Estimated by a model fitted to DFT

Task: estimate the estimated r2SCAN+rVV10 result for the interface between Cd(0001) and Mo-terminated CuAl2-type Mo2B(001) (remark: this method has passed no lab check, and failed one on pairs that react).
Answer: work of separation 2.7 J/m²